formula	symmetry	system	method	remark	result
monolayer phosphorene/In(101)	-	-	ML-r2SCAN+rVV10	-	rigid work of separation 0.51 J m-2
monolayer MoSSe (S side down)/Ir(111)	-	-	ML-r2SCAN+rVV10	-	rigid work of separation 1.41 J m-2
amorphous C63Si37 (2.719 g/cc)	-	-	ML-r2SCAN+rVV10	a learned potential made the glass	energy of formation ΔEf 0.42 eV atom⁻¹
trigonal Se(10-10) on rhombohedral GeSb2Te4(0001)	-	-	ML-r2SCAN+rVV10 with HSE06 band edges	-	valence band offset ΔEv (positive if lower in GeSb2Te4) -0.64 eV
BaSrGa2Se5 (100) surface	P-1	-	ML-r2SCAN	-	ionization energy 5.23 eV
In2Co9C4	Cm	-	ML-r2SCAN	-	plasma frequency 1.66 eV
Mo	I4/mmm	dilute Ag solute	ML-r2SCAN	-	heat of solution with respect to the pure elemental solute 1.92 eV
Ba2MgBiSb	Cmc21	O_Sb, at the defect's most favorable μ limit	ML-r2SCAN+rVV10 with HSE06 band edges	further charges may be stable	energy of defect formation with the Fermi level at the gap centre 2.62 eV